## NaHg2AlTe4 [I-4]
ML-r2SCAN meta-GGA results
bulk elastic modulus: 34.4 GPa

## a-Ta$_{0.9}$Hf$_{0.1}$O$_{2.45}$ in contact with 4H-SiC
ML-r2SCAN with hybrid band edges results
remark: a learned potential made the glass; this method failed a lab check
conduction band offset (CBO, the insulator relative to the semiconductor): 0.37 eV